Calculated results with some random noise added

approximate HSE06 run on monoclinic HfO2 in P2_1/c, tantalum–nitrogen complex (Ta_Hf–N_i) (remark: Ta_Hf–N_i(-2) can rearrange into a lower defect; Ta_Hf–N_i can rearrange into a lower defect; N_i(-3) can rearrange into a lower defect; the host may rearrange around N_i(-3); N_i can rearrange into a lower defect) finished: complex binding energy (isolated defects minus complex) for Ta_Hf^{•} + N_i′′′ ⇌ (Ta_Hf–N_i)′′ = 1.11 eV